To the reader: each result here is what a machine-learned model estimates the named functional would give, not a calculation or measurement. Some random noise has been added.

For a system consisting of a cluster of four Ga substituted next to a vacancy in germanium with the Ti interstitial attached, the ML-predicted HSE06 neutral-interstitial binding energy is 2.0 eV.
Our ML-predicted HSE06 estimate of the binding energy (cost of moving the two defects far apart, all species neutral) for the Ca-on-Ga substitution and Mo at an interstitial site on neighbouring sites in InGaAs2 is 1.0 eV.
System: ZnTe with C occupying one Zn site sitting right next to Mo at an interstitial site; functional: ML-predicted HSE06; binding energy (cost of moving the two defects far apart, all species neutral): about 3.9 eV.
[ML-predicted r2SCAN+rVV10] The relaxed work of adhesion for an overlayer of W(110) on ZnO(10-10) (wurtzite structure) with N at an areal density of 6.0 nm^-2 at the buried interface (remark: this method failed a lab check: a work of adhesion's change between two substrates) is 1.74 J/m2.
Applied to a defect pair in monolayer MoSe2 with substitutional Sb on the Se site next to substitutional As on the Se site, ML-predicted HSE06 gives the binding energy (cost of moving the two defects far apart, all species neutral) as 0.76 eV.
What does ML-predicted r2SCAN+rVV10 give for the relaxed interfacial work of separation of Ru(0001) in contact with B-ended aluminium diboride-type ZrB2(0001) across an interface containing 6.4e14 P atoms per square centimetre (remark: this method has passed no lab check, and failed one on pairs that react)? 2.7 J/m².
This section concerns the interface between CuPd(110) and rutile-type MgF2(101) containing 3.9 atoms/nm² of N (remark: this method failed a lab check: a work of adhesion's change between two substrates), whose relaxed separation work in ML-predicted r2SCAN+rVV10 is 0.3 J/m².
Within the ML-predicted HSE06 approximation, the neutral complex binding energy for the 1NN complex of Se on the Si sublattice with the Mg-on-Si substitution in Si takes the value about 2.8 eV.
For the work of separation of the Cr(110)/Ti-ended Ti5Si3(0001) (Mn5Si3 structure) stack with 9.1 atoms/nm² of S between the layers (remark: not checked against measurements), ML-predicted r2SCAN yields about 2.1 J/m2.
Note that the ML-predicted r2SCAN relaxed work of adhesion for CuAu(101) bonded to TaSi2(11-21) (C40 structure) with 10.4 atoms of F per square nanometre in between (remark: not checked against measurements) is 0.3 J/m².
The ML-predicted r2SCAN+rVV10 interfacial work of separation (both surfaces relaxed, impurity retained by the one that binds it more strongly) for Au(111) on Nb-ended NbB2(0001) (aluminium diboride structure) with a sheet density of 1.0e15 H atoms per cm² where the two meet (remark: this method has passed no lab check, and failed one on pairs that react) is about 2.0 J/m².
The ML-predicted r2SCAN number for the segregation energy per dopant atom of an interstitial vanadium atom at the plane of contact between Sr (fcc) and Si(001) (remark: an idealized interface) is about -1.5 eV.
